SrWON₂ (P1), P_N defect | ML-r2SCAN with HSE06 band edges (remark: further charges may be stable) | ε(0/+1) − E_v 0.58 eV
strontium orthotitanate (P2₁/c), Sm_Sr defect | ML-HSE (remark: further charges may be stable; 4f levels left out) | ε(0/+1) − E_v 4.82 eV
Tl₂Au₄Se₃ (Pmmn), Au_Tl defect | ML-r2SCAN with HSE06 band edges (remark: further charges may be stable) | ε(0/+1) − E_v 0.17 eV
Ca₁₀Ge₆As₂Rh₄S₁₃ (R3̄), F_S defect | ML-r2SCAN with HSE06 band edges (remark: further charges may be stable) | ε(0/+1) − E_v 1.08 eV
Cu₂HgSiTe₃Se (Cm), Mg_Cu defect | ML-HSE (remark: further charges may be stable) | ε(0/+1) − E_v 0.70 eV
Mg₂BeO₃ (Imm2), Beᵢ defect | ML-HSE (remark: further charges may be stable) | ε(0/+1) − E_v 5.32 eV
barium dititanate (Pnma), Oᵢ defect | ML-DD-RSH-CAM (remark: further charges may be stable) | ε(0/+1) − E_v 2.13 eV
IrSbSe (P2₁3), Ge_Se defect | ML-r2SCAN with HSE06 band edges (remark: further charges may be stable) | ε(0/+1) − E_v 0.26 eV